Predictions of a model fitted to DFT for materials that may not exist

[ML-r2SCAN with HSE06's shift] a-Ge93P7 (at.%) (remark: a learned potential made the glass; this method failed a lab check): estimated Tauc gap = 0.48 eV
[ML-DFT (r2SCAN)] a-Cu24Ge76 (at.%) (remark: a learned potential made the glass; the modulus is about 15% above a fully relaxed glass's): E-modulus = 77 GPa
[ML-DFT (r2SCAN)] CoBiAs4 (space group P2_1/c): intrinsic resistivity at 300 K = 67 μΩ-cm
[ML-DFT (r2SCAN)] Ir (space group Fm-3m), dilute Al solute: enthalpy of solution from the pure element = -1.69 eV
[ML-r2SCAN+rVV10 with HSE06 band edges] CdTe (space group F-43m), substitutional Sb on the Te site (Sb_Te), at the defect's most favorable μ limit (remark: further charges may be stable): defect formation energy E^f for a mid-gap Fermi level = 0.61 eV
[ML-DFT (r2SCAN)] amorphous SiO2–HfO2 dielectric stack incorporating a layer of P–Sn–O with cation fractions of 75% P and 25% Sn (remark: a learned potential made the glass; this method failed a lab check; the HfO2 is largely crystalline): ΔV_th = -0.425 V
[ML-r2SCAN+U+rVV10] TaCl2·H2O (space group Pnma): m_h* = 7.1 mₑ
[ML-DFT (r2SCAN)] (1 2 1)-oriented SrMnO3 surface (space group Pnma): IP = 6.01 eV
[ML-DFT (r2SCAN)] ScZnCo4Si2Te2S6 (space group P-1): static relative permittivity = 15.7
[ML-DFT (r2SCAN)] TiPt8/AlN (10-10) interface: energy per unit interface area = 1.82 J/m^2
[ML-hybrid DFT (HSE06)] Ba11In2Cl3O8 (space group Ama2): estimated band gap E_g = 0.00 eV
[ML-r2SCAN with HSE06 band edges] Bi3Ga5O12 (space group Ia-3d), substitutional Pb on the Bi site (Pb_Bi) (remark: further charges may be stable): (1+/0) CTL above the VBM = 1.15 eV
[ML-DFT (r2SCAN)] K in Pt at 550 K: Gibbs energy of GB segregation = -1.32 eV
[ML-r2SCAN with HSE06 band edges] Li3CuF6 (space group R-3), substitutional S on the F site (S_F), at the defect's most favorable μ limit (remark: further charges may be stable): defect formation energy E^f for a mid-gap Fermi level = 4.53 eV
[ML-DFT (r2SCAN)] (1 1 1)-oriented TiS2 surface (space group Fd-3m): vacuum work function = 5.54 eV
[ML-r2SCAN+rVV10] NaLuGeSe3 (space group P2_1/m): enthalpy of formation = -1.32 eV atom⁻¹
[ML-DFT (r2SCAN)] Ta8Fe2Ni5Rh6 (space group C2/m): free-carrier plasma frequency = 2.60 eV
[ML-DFT (r2SCAN)] BaCuGaP2 (space group Pnma): average LTC at 300 K excluding isotope scattering, from r2SCAN Boltzmann transport calculations = 2.73 W m⁻¹ K⁻¹
[ML-r2SCAN with HSE06 band edges] Na5Pr4Ge4O16F (space group I-4), O antisite on the F site (O_F) (remark: further charges may be stable; 4f levels left out): acceptor ionization energy (0/1−) = 1.97 eV
[ML-hybrid DFT (HSE06)] Hf2ZrZnTeO9 (space group Cm): estimated band gap E_g = 4.23 eV
[ML-r2SCAN with HSE06 band edges] Sc4C3 (space group I-43d), substitutional Mn on the Sc site (Mn_Sc), at the defect's most favorable μ limit (remark: further charges may be stable): defect formation energy E^f for a mid-gap Fermi level = 1.12 eV
[ML-hybrid DFT (HSE06)] C14H20Br2O2 (space group P2_1/c): estimated band gap E_g = 4.71 eV
[ML-DFT (r2SCAN)] RbBiOTe (space group P4/nmm): ε_elec from r2SCAN = 8.8
[ML-hybrid DFT (HSE06)] B3AsSe2 (space group P6_3mc): electronic part of the relative permittivity (ε_el) = 7.47
[ML-DFT (r2SCAN)] Ca12MnMo3O28 (space group C2/m): estimated band gap E_g = 0.96 eV
[ML-DFT (r2SCAN)] Pd, dilute Al solute: enthalpy of solution from the pure element = -2.68 eV
[ML-r2SCAN+rVV10] Ga (010) in contact with Al-terminated V2AlC (0001) (211 MAX type) (remark: this method failed a lab check): separation work = 2.11 J/m^2
[ML-DFT (r2SCAN)] ZrTiMn4 (space group P-3m1): free-carrier plasma frequency = 2.05 eV
[ML-hybrid DFT (HSE06)] (0 1 0)-oriented PdO2 surface (space group Pnnm), from the bulk band edges: IP = 8.64 eV
[ML-r2SCAN+rVV10] (0 1 1)-oriented As3O2F5 surface (space group P2/c): E_surf = 0.17 J/m^2
[ML-r2SCAN+rVV10] bilayer TaSe3 (remark: this method failed a lab check): work of adhesion (W_ad) = 0.381 J/m^2
[ML-r2SCAN+rVV10] Ge2O3Cl2 (space group R-3): m_h* = 7.7 mₑ